Properties predicted by machine learning

* Cu₂HfO₃ (No. 165), (101̄0) slab: ML-r2SCAN ionization energy 4.9 eV
* Mg₃O₇Sn₂ (No. 36), (110) slab: ML-r2SCAN surface energy γ 1.6 J/m^2